Learned estimates of DFT results for known or invented materials.

compound  symmetry  functional  permittivity at 633 nm (ε2)
orthorhombic Y<sub>2</sub>Al<sub>5</sub>VIn  Pnma, orthorhombic  ML-r2SCAN meta-GGA  27.3